Within ML-r²SCAN, Zr3YF15 [P-1, no. 2] is found to have a largest phonon band gap of 30 cm⁻¹.
Within ML-r2SCAN with spin–orbit coupling, La2H6BiCl9OS [R3m, no. 160] is found to have an α (VB spin splitting) of 0.0812 eV Å.
Within ML-r2SCAN+rVV10, F-43m ZnS(111)B on Fm-3m SrF2(111) is found to have a shortest interatomic distance across the interface of 1.99 Å.
SrGa2P2O8F2 [P2_12_12_1, no. 19] was studied in ML-r²SCAN, where its piezoelectric stress coefficient e33 maximized over crystal orientation equals 0.27 C/m2.